Machine-learning estimates for materials that may not exist (not first-principles results).

Calculations on the (001) surface of N2Sc4SeTe2 (#12) (from the bulk band edges) with ML-DFT (r2SCAN) yield an ionisation energy of 5.46 eV.
With ML-DFT (r2SCAN), we obtain for the (11-23) surface of BiNaO3 (#167) (from the bulk band edges) an ionisation energy of 7.14 eV.
Calculations on the (10-11) surface of P2S8Sr3 (#164) (from the bulk band edges) with ML-hybrid DFT (HSE06) yield an ionisation energy of 5.84 eV.
With ML-hybrid DFT (HSE06), we obtain for the (11-20) surface of Ni2O5Sc2 (#147) (from the bulk band edges) an ionisation energy of 6.03 eV.
Calculations on the (001) surface of RbZnAlAs2 (Cmme) (from the bulk band edges) with ML-hybrid DFT (HSE06) yield an ionisation energy of 2.03 eV.
With ML-DFT (r2SCAN), we obtain for the (011) surface of BaHf3O7 (#11) (from the bulk band edges) an ionisation energy of 6.07 eV.
Calculations on the (110) surface of Ge3S19SnZn15 (#15) (from the bulk band edges) with ML-r2SCAN+rVV10 yield an ionisation energy of 5.47 eV.
Calculations on the (001) surface of CsKMo3O10 (P-1) (from the bulk band edges) with ML-DFT (r2SCAN) yield an ionisation energy of 6.79 eV.